HgSiTe3 (P42/mnm)
functional: ML-G0W0 with spin-orbit coupling
predicted band-gap energy: 1.26 eV

triclinic AgKS (#1)
functional: ML-HSEsol
predicted band-gap energy: 2.76 eV

monoclinic MnVAs2 (#11), (010) surface
functional: ML-r²SCAN
specific surface energy: 1.12 J/m^2

hexagonal Cr5Re (#189)
functional: ML-r²SCAN
E_form: 0.13 eV atom⁻¹